{"formula": "Ba3Sb2O", "sg": "Pbam", "xc": "ML-r2SCAN+rVV10 and r2SCAN", "strongest infrared line's intensity [km/mol]": 607}
{"formula": "BaGeNb2O8", "sg": "C2/m", "xc": "ML-r²SCAN", "strongest infrared line's intensity [km/mol]": 2642}
{"formula": "AsPSeS", "sg": "P-1", "xc": "ML-r2SCAN+rVV10 and r2SCAN", "strongest infrared line's intensity [km/mol]": 297}
{"formula": "SnZr3O8", "sg": "Immm", "xc": "ML-r²SCAN", "strongest infrared line's intensity [km/mol]": 4074}
{"formula": "BiHgS2", "sg": "Cm", "xc": "ML-r²SCAN", "strongest infrared line's intensity [km/mol]": 475}
{"formula": "InO", "sg": "P-6m2", "xc": "ML-r2SCAN+rVV10 and r2SCAN", "strongest infrared line's intensity [km/mol]": 913}
{"formula": "Sr2VWO6", "sg": "C2/m", "xc": "ML-r2SCAN+U and HSE06", "strongest infrared line's intensity [km/mol]": 2337}
{"formula": "CsHf2(AsO4)3", "sg": "R-3c", "xc": "ML-r²SCAN", "strongest infrared line's intensity [km/mol]": 5339}
{"formula": "Mg2AlTaO6", "sg": "R3", "xc": "ML-r2SCAN+U and HSE06", "strongest infrared line's intensity [km/mol]": 1757}
{"formula": "SnP4S7", "sg": "Pmn2_1", "xc": "ML-r²SCAN", "strongest infrared line's intensity [km/mol]": 868}
{"formula": "Ag3PtF7", "sg": "Cm", "xc": "ML-PBEsol+U", "strongest infrared line's intensity [km/mol]": 361}
{"formula": "TeGeS3", "sg": "C2/m", "xc": "ML-r2SCAN+rVV10 and r2SCAN", "strongest infrared line's intensity [km/mol]": 709}